Machine-learning estimates, not calculations

With surrogate r2SCAN+rVV10, we obtain for Ir3Si4(100) (Pnma) on PbTiO3(100) (P4mm) (remark: this method failed a lab check: work of separation) an ideal work of separation of 1.86 J m-2.
Calculations on I4/mmm Ba2PbO4(112) on R3m InSe(0001) with surrogate r2SCAN+rVV10 yield an ideal work of separation of 0.28 J m-2.
With surrogate r2SCAN+rVV10, we obtain for Ag(110) (Fm-3m) on Ta3AlC2(0001) (P6_3/mmc) an ideal work of separation of 2.98 J m-2.
Calculations on the CuZn(110)/rhenium diboride-structured ReB2(11−20) interface with surrogate r2SCAN+rVV10 (remark: this method has passed no lab check, and failed one on pairs that react) yield an ideal work of separation of 3.69 J m-2.